Estimates for ideal, clean interfaces

Zr2Se(010) grown on CaSO4(001) was studied in estimated r2SCAN+rVV10 (remark: this method failed a lab check: work of separation), where its work of separation equals 0.76 J/m².
WSi2(110) grown on KTbS2(0001) was studied in estimated r2SCAN+rVV10 (remark: this method failed a lab check: work of separation), where its work of separation equals 0.34 J/m².
Within estimated r2SCAN+rVV10, P6/mmm VB2(10-12) on Pm-3m SmRh(100) is found to have a work of separation of 4.35 J/m².
PtGe2(110) grown on MoGe2(100) was studied in estimated r2SCAN+rVV10, where its work of separation equals 2.21 J/m².